A fitted model's guesses for real and hypothetical materials

Q: What does ML-DFT (r2SCAN) give for a neutral missing Sb atom in Cr₃Sb [Pmmn, orthorhombic] (at the Sb-rich extreme)?
A: The formation energy is 2.0 eV.

Q: What does ML-DFT (r2SCAN) give for a neutral missing C atom in Zr₃Ga₃C₅ [P6₃/mmc, hexagonal] (at the C-rich extreme)?
A: The formation energy is 1.0 eV.

Q: What does ML-DFT (r2SCAN) give for a neutral missing Cu atom in Tl₂Cu₂ThSe₄ [C2/m, monoclinic] (at the Cu-rich extreme)?
A: The formation energy is 0.3 eV.

Task: estimate the ML-r2SCANh result for a neutral missing O atom in PbHfO₄ [P2/c, monoclinic] (at the O-rich extreme).
Answer: formation energy 2.4 eV

Task: estimate the ML-DFT (r2SCAN) result for a neutral Hf vacancy in Hf3MgZn4Ga20 [P4/mmm] (Hf-rich).
Answer: formation energy 1.5 eV

Q: What does ML-DFT (r2SCAN) give for a neutral missing Y atom in Y₃Co₂Ge₃ [Cmcm, orthorhombic] (at the Y-rich extreme)?
A: The formation energy is 3.3 eV.

Q: What does ML-DFT (r2SCAN) give for a neutral missing N atom in HfZr₅N₃ [C2/m, monoclinic] (at the N-rich extreme)?
A: The formation energy is 4.2 eV.

Task: estimate the ML-r2SCAN+rVV10 result for a neutral Se vacancy in In5As3Se3 [Pmm2] (Se-rich).
Answer: formation energy 1.7 eV

Task: estimate the ML-DFT (r2SCAN) result for a neutral missing N atom in Mo₃N [Amm2, orthorhombic] (at the N-rich extreme).
Answer: formation energy 1.6 eV

Task: estimate the ML-hybrid DFT (HSE06) result for a neutral missing O atom in Sn₂NiIr₂TeO₁₂ [P2/c, monoclinic] (at the O-rich extreme).
Answer: formation energy 2.4 eV

Task: estimate the ML-DFT (r2SCAN) result for a neutral missing As atom in Ir₃As₂ [P3̄m1, trigonal] (at the As-rich extreme).
Answer: formation energy 2.6 eV

Task: estimate the ML-r2SCAN+rVV10 result for a neutral missing Tl atom in Cu₇TlS [P4/nmm, tetragonal] (at the Tl-rich extreme).
Answer: formation energy 0.8 eV

Q: What does ML-r2SCANh give for a neutral missing S atom in Cu₄Re₆Te₃S₈ [R3̄c, rhombohedral] (at the S-rich extreme)?
A: The formation energy is 3.1 eV.

Q: What does ML-r2SCAN+U give for a neutral missing O atom in chromium(II) pyrophosphate (Cr₂P₂O₇) [C2/c, monoclinic] (at the O-rich extreme)?
A: The formation energy is 4.2 eV.

Task: estimate the ML-DFT (r2SCAN) result for a neutral missing N atom in MnWN₂ [Pbcm, orthorhombic] (at the N-rich extreme).
Answer: formation energy 2.2 eV

Q: What does ML-DFT (r2SCAN) give for a neutral missing Al atom in Ba₅Al₃ [I4/mcm, tetragonal] (at the Al-rich extreme)?
A: The formation energy is 0.8 eV.

Task: estimate the ML-DFT (r2SCAN) result for a neutral missing O atom in Sr₂YCoO₅ [P4/mmm, tetragonal] (at the O-rich extreme).
Answer: formation energy 2.4 eV

Task: estimate the ML-DFT (r2SCAN) result for a neutral missing S atom in Ba₄CuBiS₃ [P6₃/mmc, hexagonal] (at the S-rich extreme).
Answer: formation energy 5.1 eV

Task: estimate the ML-r2SCAN+rVV10 result for a neutral missing Se atom in Zn₂SSe [P3m1, trigonal] (at the Se-rich extreme).
Answer: formation energy 3.8 eV

Task: estimate the ML-DFT (r2SCAN) result for a neutral missing O atom in La₂PtVO₆ [P2₁/c, monoclinic] (at the O-rich extreme).
Answer: formation energy 3.5 eV

Q: What does ML-DFT (r2SCAN) give for a neutral S vacancy in HgMgSiS4 [I-4] (S-rich)?
A: The formation energy is 2.2 eV.

Q: What does ML-DFT (r2SCAN) give for a neutral missing O atom in La₈Ta₇PO₃₂ [P1, triclinic] (at the O-rich extreme)?
A: The formation energy is 4.5 eV.

Task: estimate the ML-DFT (r2SCAN) result for a neutral Ti vacancy in Ti5B8C [R-3m] (Ti-rich).
Answer: formation energy 5.1 eV

Q: What does ML-r2SCAN+rVV10 give for a neutral S vacancy in Al2GeS [I-42d] (S-rich)?
A: The formation energy is 4.3 eV.

Q: What does ML-r2SCAN+rVV10 give for a neutral missing Bi atom in Bi₂ZnTe₄ [R3̄m, rhombohedral] (at the Bi-rich extreme)?
A: The formation energy is 1.7 eV.

Q: What does ML-r2SCAN+U give for a neutral missing O atom in bismuth sesquioxide (Bi₂O₃) [P3₂, trigonal] (at the O-rich extreme)?
A: The formation energy is 2.9 eV.

Q: What does ML-DFT (r2SCAN) give for a neutral Ta vacancy in HoTaN2 [Pnma] (Ta-rich)?
A: The formation energy is 3.0 eV.

Task: estimate the ML-DFT (r2SCAN) result for a neutral Ca vacancy in CaS [Pm-3m] (Ca-rich).
Answer: formation energy 4.4 eV

Task: estimate the ML-DFT (r2SCAN) result for a neutral missing O atom in CuPdVO₆ [P4̄2₁m, tetragonal] (at the O-rich extreme).
Answer: formation energy 0.2 eV

Task: estimate the ML-DFT (PBEsol) result for a neutral missing N atom in Na₂TlZr₆N₉ [P3̄1m, trigonal] (at the N-rich extreme).
Answer: formation energy 2.6 eV

Task: estimate the ML-DFT (r2SCAN) result for a neutral missing Al atom in zirconium dialuminide (ZrAl₂) [P6₃/mmc, hexagonal] (at the Al-rich extreme).
Answer: formation energy 2.3 eV

Task: estimate the ML-DFT (r2SCAN) result for a neutral missing P atom in Y₂P₃ [Pnma, orthorhombic] (at the P-rich extreme).
Answer: formation energy 1.0 eV